Approximate values from a learned model for possibly hypothetical materials (not first-principles results):

According to ML-r2SCAN+rVV10, CsPbBSe3(410) in P2_13 has a VBM depth below vacuum of 4.7 eV.